Estimates for ideal, clean interfaces

| compound | functional | remark | result |
|---|---|---|---|
| Cmcm ScSi(001) on Pnma NdBO3(101) | surrogate r2SCAN+rVV10 | this method failed a lab check: work of separation | work per unit area to separate the interface into two free surfaces 1.04 J/m² |
| film of cubic YMg(100) on cubic La₂Sn₂O₇(100) | surrogate r2SCAN+rVV10 | this method failed a lab check: work of separation | work per unit area to separate the interface into two free surfaces 3.65 J/m² |
| Fm-3m Rh2P(111) on Pm-3m LaSn3(100) | surrogate r2SCAN+rVV10 | - | work per unit area to separate the interface into two free surfaces 2.52 J/m² |
| P63/mmc CuS(0001) on Pm-3n V3Si(111) | surrogate r2SCAN+rVV10 | - | work per unit area to separate the interface into two free surfaces 4.28 J/m² |
| film of cubic HoRh(110) on tetragonal MoO₂(101) | surrogate r2SCAN+rVV10 | - | work per unit area to separate the interface into two free surfaces 3 J/m² |
| Os(0001) on Zr-ended SrZrO3(010) (orthorhombic perovskite structure) | surrogate r2SCAN+rVV10 | this method failed a lab check: a work of adhesion's change between two substrates | reversible work per unit area to separate the interface into two free surfaces 1.67 J/m² |
| Fm-3m PtSn2(111) on P-3m1 Pr2O3(0001) | surrogate r2SCAN+rVV10 | this method failed a lab check: work of separation | work per unit area to separate the interface into two free surfaces 0.74 J/m² |
| film of cubic Sc₄C₃(110) on cubic Lu₂Sn₂O₇(110) | surrogate r2SCAN+rVV10 | - | work per unit area to separate the interface into two free surfaces 2.98 J/m² |
| Pn-3m Cu2O(110) on Pm-3m KZnF3(100) | surrogate r2SCAN+rVV10 | - | work per unit area to separate the interface into two free surfaces 1.11 J/m² |
| film of hexagonal YbSi₂(112̄0) on tetragonal NbIr(101) | surrogate r2SCAN+rVV10 | - | work per unit area to separate the interface into two free surfaces 3.04 J/m² |
| Sr(001) on top of Ta₂C(011̄1) | surrogate r2SCAN+rVV10 | this method has passed no lab check, and failed one on pairs that react | reversible work per unit area to separate the interface into two free surfaces 1.64 J/m² |
| film of orthorhombic TaB(001) on orthorhombic Na₂PtO₂(001) | surrogate r2SCAN+rVV10 | this method failed a lab check: work of separation | work per unit area to separate the interface into two free surfaces 1.78 J/m² |
| P63/mmc Cd(10-10) on I41/amd NbBO4(100) | surrogate r2SCAN+rVV10 | this method failed a lab check: work of separation | work per unit area to separate the interface into two free surfaces 0.81 J/m² |
| film of hexagonal Ti₃Se₄(101̄0) on rhombohedral Mo₃Te₄(011̄2) | surrogate r2SCAN+rVV10 | - | work per unit area to separate the interface into two free surfaces 1.28 J/m² |
| film of hexagonal Ru(101̄1) on orthorhombic Al₂TiO₅(010) | surrogate r2SCAN+rVV10 | this method failed a lab check: work of separation | work per unit area to separate the interface into two free surfaces 1.39 J/m² |
| TiAl(101) on top of B-terminated MgB₂(0001) | surrogate r2SCAN+rVV10 | this method has passed no lab check, and failed one on pairs that react | reversible work per unit area to separate the interface into two free surfaces 5.44 J/m² |
| La(001) on top of Ta-terminated tungsten carbide-structured TaN(101̄1) | surrogate r2SCAN+rVV10 | this method has passed no lab check, and failed one on pairs that react | reversible work per unit area to separate the interface into two free surfaces 2.77 J/m² |
| film of tetragonal ZnSiAs₂(110) on tetragonal MgSiAs₂(110) | surrogate r2SCAN+rVV10 | - | work per unit area to separate the interface into two free surfaces 0.97 J/m² |
| Fd-3m Pd13Te3(111) on F-43m BN(111)A | surrogate r2SCAN+rVV10 | this method failed a lab check: work of separation | work per unit area to separate the interface into two free surfaces 2.06 J/m² |
| film of cubic PrHg(110) on orthorhombic V₆Si₅(011) | surrogate r2SCAN+rVV10 | - | work per unit area to separate the interface into two free surfaces 2.38 J/m² |
| film of orthorhombic Cr₃C(010) on cubic Nb(110) | surrogate r2SCAN+rVV10 | - | work per unit area to separate the interface into two free surfaces 5.33 J/m² |
| Ni(111) on top of MoB(110) | surrogate r2SCAN+rVV10 | this method has passed no lab check, and failed one on pairs that react | reversible work per unit area to separate the interface into two free surfaces 4.25 J/m² |
| film of cubic ZrRu(100) on monoclinic NbTe₂(201̄) | surrogate r2SCAN+rVV10 | - | work per unit area to separate the interface into two free surfaces 2.51 J/m² |
| film of hexagonal MnSb(101̄0) on cubic Ta₃Al₂C(110) | surrogate r2SCAN+rVV10 | - | work per unit area to separate the interface into two free surfaces 2.51 J/m² |
| film of cubic TmTl(110) on orthorhombic ZrO₂(210) | surrogate r2SCAN+rVV10 | this method failed a lab check: work of separation | work per unit area to separate the interface into two free surfaces 1.89 J/m² |
| film of cubic ZrN(100) on hexagonal Er(0001) | surrogate r2SCAN+rVV10 | - | work per unit area to separate the interface into two free surfaces 2.35 J/m² |
| film of cubic YSe(100) on cubic CdS(110) | surrogate r2SCAN+rVV10 | this method failed a lab check: work of separation | work per unit area to separate the interface into two free surfaces 0.9 J/m² |
| film of cubic CoAl(100) on SiO₂(101) [P4₁2₁2] | surrogate r2SCAN+rVV10 | this method failed a lab check: work of separation | work per unit area to separate the interface into two free surfaces 2.76 J/m² |
| film of cubic NdSe(100) on hexagonal MoC(101̄0) | surrogate r2SCAN+rVV10 | - | work per unit area to separate the interface into two free surfaces 2.46 J/m² |
| film of cubic Au(100) on tetragonal TiSb₂(101) | surrogate r2SCAN+rVV10 | - | work per unit area to separate the interface into two free surfaces 2.07 J/m² |
| film of cubic Nb(110) on orthorhombic ZnSiN₂(120) | surrogate r2SCAN+rVV10 | this method failed a lab check: work of separation | work per unit area to separate the interface into two free surfaces 3.08 J/m² |
| film of orthorhombic AlO₂H(100) on orthorhombic FeAs₂(101) | surrogate r2SCAN+rVV10 | - | work per unit area to separate the interface into two free surfaces 0.36 J/m² |